crystal & space group & method & remark & result \\
\hline
K$_{2}$ThTe$_{3}$ & C2/m, #12 & ML-r²SCAN+rVV10 & - & hole effective mass 1.90 m₀ \\
tin on an O-terminated diamond(110) substrate & - & ML-r²SCAN with HSE06 band edges & this method failed a lab check & electron barrier height 3.91 eV \\
GeSe3 & C2 & ML-r²SCAN+rVV10 & - & bulk modulus 17.4 GPa \\
molybdenum(100)/indium antimonide (100) & - & ML-r²SCAN+rVV10 with HSE06 band edges & this method failed a lab check & electron barrier height -0.06 eV \\